# Approximate values from a learned model for real and hypothetical materials (not calculations)

ML-DFT (r2SCAN) predicts that Ba2NdAlO5 (P21) (at 300 K) has a κ_L (isotopically pure) of 1.01 W/(m·K).
ML-DD-RSH-CAM predicts that Dy on the Ru site in triclinic Ru3Al2Si3 (P-1) (remark: further charges may be stable; 4f levels left out) has a (−/0) CTL above the VBM of 0.17 eV.
ML-DFT (r2SCAN) predicts that TiPt3 on AlGaAs2(110) has an areal energy density of the interface of 0.58 J m-2.
ML-r²SCAN+U+rVV10 gives orthorhombic Tl2CdBrCl3 (Immm) an effective mass of electrons of 0.49 m0.
ML-r²SCAN+rVV10 predicts that F-43m TaRuSb(110) on P-4m2 InGaP2(100) [zincblende (110)] (remark: this method failed a lab check) has a work of separation (WoS) of 2.29 J m-2.
ML-DFT (r2SCAN) gives a MoPt2Si3/GaAs(001) Schottky junction an areal energy density of the interface of 0.90 J m-2.
ML-r²SCAN+rVV10 with HSE06 band edges gives monolayer MoSe2 on VSe2 (remark: this method failed a lab check) a Φ_Bn of 1.28 eV.
ML-r²SCAN+rVV10 with HSE06 band edges predicts that monolayer SnS2 on Cu(100) (remark: this method failed a lab check) has a Φ_Bn of 0.47 eV.